Learned estimates of DFT results for materials that may not exist (not simulated directly):

* orthorhombic SrCaSn in Pnma, No. 62, aluminum on the tin site: ML-HSE06 hybrid DFT (remark: further charges may be stable) E(0/−) - E_VBM 0.33 eV